Surrogate-model predictions

ML-HSE06 gives Al on In's site next to Mo on In's site in bixbyite In2O3 (Ia-3) a binding energy Eb ((Al_In–Mo_In)• from Al_In× + Mo_In•, isolated defects minus complex) of 0.01 eV.
estimated r2SCAN gives N migration by the vacancy mechanism in GeO2 (P42/mnm) (rutile, on O's site, paired with a vacancy of O, charge -1) a migration barrier of 3.63 eV.
ML-estimated HSE06 predicts that a chromium–tin defect pair (Cr_i–Sn_Si) in β-silicon nitride (remark: shallow levels aren't counted) has a trap depth Ec − Et (2+/3+) of 5.67 eV.
ML-predicted HSE06 gives Sb migration by the interstitial mechanism in CdTe (F-43m) (zinc-blende, charge 0) a migration barrier of 0.52 eV.
ML-estimated HSE06 predicts that As on Si's site next to P on Si's site in 3C-SiC (F-43m) has a binding energy Eb (neutral defects, isolated defects minus complex) of -0.49 eV.
ML-estimated HSE06 gives Mo on Ga's site next to a vacancy of O in β-Ga2O3 (C2/m) a binding energy Eb (EF = Ev + Eg/2, isolated defects minus complex) of -0.64 eV.
surrogate HSE06 predicts that a fluorine–calcium defect pair (F_i–Ca_Al) in α-aluminium oxide (R-3c) has a binding energy Eb ((Ca_Al–F_i)′ from Ca_Al′ + F_i×, isolated defects minus complex) of 0.83 eV.
ML-estimated HSE06 gives a tungsten–niobium defect pair (WZr–NbZr) in monoclinic zirconium oxide a binding energy Eb ((Nb_Zr–W_Zr)••• from Nb_Zr• + W_Zr••, isolated defects minus complex) of -0.14 eV.
ML-HSE06 predicts that a nickel–bromine defect pair (NiGa–BrP) in zinc-blende gallium(III) phosphide (F-43m) (remark: shallow levels aren't counted) has a trap level Et − Ev (0/1+) of 1.85 eV.
ML-HSE06 gives substitutional vanadium complexed with substitutional tin in C (carbon) (Fd-3m) (remark: shallow levels aren't counted) a trap depth Ec − Et (0/1+) of 2.61 eV.
ML-predicted HSE06 gives a sulfur–iron defect pair (SN–FeAl) in wurtzite aluminum nitride (P63mc) a binding energy Eb ((Fe_Al–S_N)• from Fe_Al× + S_N•, isolated defects minus complex) of 0.25 eV.
estimated HSE06 gives As on O's site next to Si on Hf's site in monoclinic HfO2 (P21/c) a binding energy Eb ((As_O–Si_Hf)′ from As_O′ + Si_Hf×, isolated defects minus complex) of 1.86 eV.
estimated HSE06 predicts that a nitrogen–indium defect pair (NO–InMg) in MgO (magnesia) (Fm-3m) (remark: shallow levels aren't counted) has a trap depth Ec − Et (0/1+) of 4.94 eV.
ML-HSE06 gives a tantalum–arsenic defect pair (TaGa–AsN) in alpha-gallium(III) nitride a binding energy Eb ((As_N–Ta_Ga)• from As_N× + Ta_Ga•, isolated defects minus complex) of 0.29 eV.
ML-predicted r2SCAN gives diffusion of interstitial palladium in zinc-blende ZnTe (2+ charge state) a migration barrier of 0.69 eV.
ML-HSE06 gives I on Se's site next to Nb on W's site in 2H-WSe2 (P63/mmc) a binding energy Eb (EF = Ev + Eg/2, isolated defects minus complex) of 0.54 eV.
ML-predicted HSE06 predicts that a vacancy–rhenium defect pair (VTi–ReTi) in rutile titania (remark: shallow levels aren't counted) has a trap level Et − Ev (2-/1-) of 2.31 eV.
ML-r2SCAN predicts that yttrium-vacancy-assisted migration of yttrium-site barium in bixbyite yttrium(III) oxide (4- charge state) has a migration barrier of 2.73 eV.
ML-HSE06 gives a cobalt–calcium defect pair (Co_i–Ca_Zn) in wurtzite zinc(II) oxide (remark: shallow levels aren't counted) a trap level Et − Ev (1+/2+) of 1.28 eV.
estimated HSE06 gives Co migration by the interstitial mechanism in BN (P63/mmc) (hexagonal, charge -1) a migration barrier of 0.18 eV.
ML-HSE06 predicts that a lithium–tin defect pair (Li_i–Sn_Ge) in zinc-blende Si0.5Ge0.5 (long-range-ordered alloy) has a binding energy Eb ((Sn_Ge–Li_i)• from Sn_Ge× + Li_i•, isolated defects minus complex) of 0.09 eV.
ML-predicted HSE06 gives a nickel–lanthanum defect pair (Ni_i–La_In) in zinc-blende indium(III) phosphide a binding energy Eb (EF = Ev + Eg/2, isolated defects minus complex) of 0.16 eV.
ML-predicted HSE06 predicts that a fluorine–potassium defect pair (F_i–K_Si) in alpha-quartz silicon dioxide (P3221) has a binding energy Eb ((K_Si–F_i)′′ from K_Si′ + F_i′, isolated defects minus complex) of 1.39 eV.
ML-estimated HSE06 gives a zirconium–oxygen defect pair (ZrGa–OAs) in zinc-blende gallium(III) arsenide a binding energy Eb ((O_As–Zr_Ga)•• from O_As• + Zr_Ga•, isolated defects minus complex) of 0.12 eV.